A fitted model's guesses (not first-principles results)

Compound; Space group; System; Functional; Result
C8H16Br2O2Pd; C2/c; -; ML-r²SCAN+rVV10; me* 6 mₑ
Bi; R-3m; single tellurium impurity atom; ML-r²SCAN+rVV10; heat of solution ΔH_sol from the pure element -0.1 eV
BCuPt2; P6_222; neutral platinum-site vacancy, Pt-rich; ML-r²SCAN; formation energy E_f 1.7 eV
GeSi4Te5; P2_1/c; -; ML-HSE06 with spin-orbit coupling; predicted energy band gap 0.1 eV